Estimates, from a fitted model

Columns: ML-estimated fundamental gap [eV]; ML-estimated volume per atom [Å³]; ML-estimated bulk modulus B [GPa]; ML-estimated formation enthalpy [eV/atom]
Sn0.95In0.02Rb0.02Ga0.04Te: 0.32 32 35 -0.31
Al0.85Ga0.15As0.5Sb0.5: 1.5 26 66 -0.40
ZnSc2S2.86Se1.14: 1.9 21 79 -1.78
Li3Ni3PI12: 1.6 32 15 -0.59
K2BaP2O6: 7.0 16.3 44 -2.79
MnTe3Ru6Se13: 0.48 20 90 -0.48
Sr1.84Ba0.16ZnN2: 1.6 19.6 69 -0.66
KInO2: 3.8 14.3 100 -1.87